# Estimates from a network trained on simulations for possibly hypothetical materials (not calculations)

* VAl5 (P6322), (0001) surface: ML-r²SCAN+rVV10 workfunction 4.23 eV
* MoNi₄/6H-SiC (0001): ML-r²SCAN interface energy 1.22 J/m²